* Ba (110)/Ta-terminated TaN (0001) (ε-TaN structure): ML-r2SCAN+rVV10 (remark: this method failed a lab check) work of separation 2.28 J/m²
* Ni (001)/Sr2TiO4 (001) (K2NiF4 type): ML-r2SCAN+rVV10 (remark: this method failed a lab check) work of separation 1.32 J/m²
* Fe (110)/NaCl (110) (rock salt type): ML-r2SCAN+rVV10 (remark: this method failed a lab check) work of separation 0.68 J/m²
* Zn (0001)/HfO2 (001) (baddeleyite structure): ML-r2SCAN+rVV10 (remark: this method failed a lab check) work of separation 0.64 J/m²
* Ca(111) on ZrN(001) (rock salt structure): ML-r2SCAN+rVV10 (remark: this method failed a lab check) work of separation 1.34 J/m²
* Pd (001)/TaN (10−10) (tungsten carbide structure): ML-r2SCAN+rVV10 (remark: this method failed a lab check) work of separation 2.65 J/m²
* Tl (0001)/PbWO4 (001) (scheelite type): ML-r2SCAN+rVV10 (remark: this method failed a lab check) work of separation 0.39 J/m²
* CuAu (101)/HfSi (210) (FeB type): ML-r2SCAN+rVV10 (remark: this method failed a lab check) work of separation 2.72 J/m²
* TiN (001)/BiOCl (001) (matlockite type): ML-r2SCAN+rVV10 (remark: this method failed a lab check) work of separation 0.47 J/m²
* Cu(001) on LaPO4(001) (monazite structure): ML-r2SCAN+rVV10 (remark: this method failed a lab check) work of separation 0.76 J/m²
* Rh (111)/N-terminated Ta2N (0001) (ε-Fe2N type): ML-r2SCAN+rVV10 (remark: this method failed a lab check) work of separation 2.75 J/m²
* Rh (001)/Mo-terminated MoC (0001) (tungsten carbide type): ML-r2SCAN+rVV10 (remark: this method failed a lab check) work of separation 5.89 J/m²
* CuZn(110) on In2O3(11−20) (corundum structure): ML-r2SCAN+rVV10 (remark: this method failed a lab check) work of separation 1.46 J/m²
* Mo(110) on Ni2Si(101) (Co2Si structure): ML-r2SCAN+rVV10 (remark: this method failed a lab check) work of separation 4.65 J/m²
* Al (001)/Sr-terminated SrZrO3 (101) (orthorhombic perovskite type): ML-r2SCAN+rVV10 (remark: this method failed a lab check) work of separation 1.19 J/m²
* Fe (110)/LaOBr (001) (matlockite type): ML-r2SCAN+rVV10 (remark: this method failed a lab check) work of separation 0.55 J/m²